P63/m Nb3Se4(10-10) on R-3m Ti5Al2C3(0001) by ML-r2SCAN+rVV10 (remark: this method failed a lab check) => ideal work of separation (W_sep) 2.63 J m-2
amorphous Sn45Ga37Zn18 oxide by ML-r2SCAN (remark: a learned potential made the glass) => low-frequency dielectric constant 13.6
MgAlBO4 (P21) by ML-r2SCAN => formation enthalpy -2.93 eV/atom
ZrSi2 (010)/ZrSe (100) (Fm-3m) stack by ML-r2SCAN+rVV10 (remark: this method failed a lab check) => ideal work of separation (W_sep) 2.19 J m-2
tetragonal HgLa2Sb2 (P4/mbm) by ML-r2SCAN => predicted bandgap 0.00 eV
a-AsSe (atomic ratio As:Se = 71:29) by an ML model of a learned potential => density ρ 4.41 g/cm^3
MgInSbTe (R3m), C on Sb's site by ML-DD-RSH-CAM (remark: further charges may be stable) => (0/1−) CTL above the VBM 0.02 eV
hexagonal KDyS2 (P6_3/mmc) by ML-r2SCAN => direction-averaged phonon thermal conductivity of the isotopically pure crystal at 300 K from the Boltzmann transport equation with r2SCAN 4.6 W/m-K
single-layer antimonene supported on TaN (100) by ML-r2SCAN+rVV10 => ideal work of separation (unrelaxed) 2.28 J m-2
a-Al31.3Si9.9O42.9N15.9 by ML-r2SCAN with HSE06's shift (remark: a learned potential made the glass; this method failed a lab check) => predicted optical gap E_opt from Tauc extrapolation 5.07 eV
orthorhombic Ba2LaTa3O11 (Immm) by ML-GW (G0W0 from r2SCAN) => predicted bandgap 4.72 eV
Sc4BeB6 (Cmmm), B and Be on each other's sites, charge: 0 by ML-r2SCAN => antisite pair formation energy (nearby sites) 0.95 eV
Ba3Nb2O8 (01-15) on top of SrTiO3 (100) by ML-r2SCAN+rVV10 with HSE06 band edges => valence band step from SrTiO3 to Ba3Nb2O8 -0.76 eV
a-AsSbTe (atomic ratio As:Sb:Te = 13:38:49) by ML-r2SCAN with HSE06's shift (remark: a learned potential made the glass; this method failed a lab check) => predicted optical gap E_opt from Tauc extrapolation 0.61 eV
triclinic SrPt4P6 (P-1) by ML-r2SCAN (remark: without LO-TO splitting) => highest-frequency Γ mode without LO–TO splitting 499 cm^-1
orthorhombic AgZnPS4 (Pna2_1), N incorporated on the S sublattice (N_S) by ML-r2SCAN with HSE06 band edges (remark: further charges may be stable) => (0/1−) CTL above the VBM 0.70 eV